Estimates, from a fitted model

Columns: ML-estimated energy gap [electron volts]; ML-estimated Debye temperature [K]; ML-estimated formation enthalpy [eV/atom]; ML-estimated coefficient of thermal expansion [10⁻⁶/K]; ML-estimated bulk modulus [GPa]
LaTlS3 is 2.0, 210, -1.37, 14.7, 47.1
Ge0.08Si0.92C is 2.8, 1100, -0.33, 2.6, 215
GaNaI4O12 is 4.2, 250, -0.74, 26.4, 32.2
AgH3(SO3)2 is 4.3, 230, -1.01, 24.4, 21.9
RbAg5(TaS4)2 is 2.5, 150, -0.69, 18.9, 21.3
KPS5 is 2.9, 210, -0.60, 29.4, 12.9
Rb3Sb7Sn3Zn3 is 0.53, 180, -0.27, 19.4, 30.1
Cs2Gd2Sb2Se9 is 1.5, 150, -1.13, 20.2, 22.6